formula & theory & remark & result \\
\hline
bilayer of ZnSbS3 & ML-r2SCAN+rVV10 & this method failed a lab check & interlayer separation energy 0.332 J/m² \\
amorphous Ga18Te82 & ML-r2SCAN+D3 & a learned potential made the glass & predicted band gap E_g excluding band-tail states 0.91 eV \\